# Surrogate-model predictions for materials that may not exist

Q: What does ML-r2SCAN give for MgZn₃O₄ (Pm3̄m, no. 221)?
A: The static dielectric constant κ is 18.3.

Task: estimate the ML-r2SCAN+rVV10 result for monolayer ZrNCl on Cu(110).
Answer: work of separation without relaxation 0.51 J m-2